Ca2Ti2Zn32Ni in I4/mmm | ML-r2SCAN meta-GGA | mean interband ε″ (800–2500 nm): 59.8
Cs4PrDy2GaSeO7 in P3m1 | ML-HSE06 hybrid DFT (remark: 4f levels left out) | predicted minimum vertical gap between the valence and conduction bands: 3.20 eV
monoclinic Au1 Cu1 Sr2 in #11 | ML-r2SCAN meta-GGA | elastic stiffness constant C$_{12}$: 28 GPa
tetragonal Ga16 Mo3 Pt1 Ti1 W3 in #129 | ML-r2SCAN meta-GGA | largest intraband plasma frequency: 2.70 eV
orthorhombic As1 Mo1 O6 Rb1 in #62 | ML-r2SCAN meta-GGA | vibrational free energy F$_{vib}$ at T = 298 K: 37 meV per atom
RbYS$_2$(10-14)/cubic lanthanum aluminate (100) | ML-r2SCAN+rVV10 | shortest interatomic distance across the interface: 2.29 Å
hexagonal As2 Bi3 Cu6 Mn3 in #194 | ML-r2SCAN meta-GGA | specific heat at constant volume at 298 K: 0.254 J/(g K)
hexagonal Ga1 N2 Sc1 in #186, neutral N vacancy | ML-r2SCAN meta-GGA | vacancy-induced change in total magnetic moment: 0.988 μ_B
AlBi2Sb3 in Cm | ML-r2SCAN+rVV10 | interband part of Im ε(ω) at a photon energy of 1.5 eV: 36.4
hexagonal La5 Tl3 in #193 | ML-r2SCAN meta-GGA | bare intraband plasma frequency ħω_p: 1.72 eV
rhombohedral Ag2 Fe3 Zn7 in #166 | ML-r2SCAN meta-GGA | volumetric mass density: 8.28 g cm⁻³
tetragonal Au4 Ga3 La2 Rh1 in #115 | ML-r2SCAN meta-GGA | interband part of Im ε(ω) at a photon energy of 3 eV: 8.5
monoclinic Cd1 Na2 S2 Si1 Te2 in #5 | ML-r2SCAN meta-GGA | r²SCAN energy gap without spin-orbit interaction: 2.29 eV
monoclinic Cl9 Cs1 Fr2 H6 in #3 | ML-r2SCAN+rVV10 shifted to the HSE06 gap | refractive index n (λ → ∞): 1.60
tetragonal Al1 Ca1 Cu1 Si2 in #119 | ML-r2SCAN meta-GGA | elastic stiffness constant C$_{66}$: 38.9 GPa
RbBa2PaO5 in P2/c | ML-r2SCAN shifted to the HSE06 gap | refractive index n$_c$ at 589 nm: 1.91
tetragonal Co5 Mo1 Zr4 in #123 | ML-r2SCAN meta-GGA | transverse contraction ratio: 0.298
IOF3 in P212121 | ML-r2SCAN+rVV10 | splitting of the top two valence bands: 0.002 eV
tetragonal In15 Pt1 S16 Sb32 in #111 | ML-r2SCAN meta-GGA | Young's modulus: 44.2 GPa
tetragonal Co1 Mn4 Ti4 in #139 | ML-r2SCAN meta-GGA | highest magnetic moment on any atom: 3.13 μ_B
PtSnS4 in P2/m | ML-r2SCAN+rVV10 | elastic stiffness constant C$_{11}$: 158 GPa
monoclinic As4 H9 N2 O16 Rb9 in #7 | ML-r2SCAN+rVV10 | energy difference between the first and second conduction bands: 0.81 eV
rhombohedral F6 Li1 P1 in #148 | ML-r2SCAN shifted to the HSE06 gap | direct absorption edge (α = 10 μm⁻¹): 10.62 eV
triclinic B1 O8 P2 Rb1 Zn1 in #2 | ML-r2SCAN meta-GGA | r²SCAN energy gap without spin-orbit interaction: 5.68 eV
dimolybdenum nitride (001) on sodium pentasulfide (011) | ML-r2SCAN+rVV10 with HSE06 band edges (remark: this method failed a lab check) | p-type Schottky barrier height: 1.08 eV
monoclinic Ca1 Cs1 Ge1 K1 Se4 in #12 | ML-r2SCAN+rVV10 shifted to the HSE06 gap | Abbe's number: 12.3
orthorhombic Ca3 Ge1 O1 in #74 | ML-r2SCAN meta-GGA | ε$_{ion}$: 16.0
Ca2PbS3 in Cmcm | ML-r2SCAN+rVV10 and HSE06 | refractive index: 2.54
NdFeIrSn in F-43m | ML-r2SCAN meta-GGA | density of electronic states at ε$_F$: 0.635 per eV per atom
orthorhombic Cr1 O1 in #44 | ML-r2SCAN shifted to the HSE06 gap | predicted absorption onset energy minus bandgap: 0.206 eV
ZnPt(BO3)2 in P21/c, at 300 K | ML-r2SCAN+U | percentage share of four-phonon interactions in the scattering of heat-conducting phonons: 7.1
monoclinic Bi4 Ge1 S7 in #11 | ML-r2SCAN+rVV10 shifted to the HSE06 gap | direct absorption edge (α = 1 μm⁻¹): 1.79 eV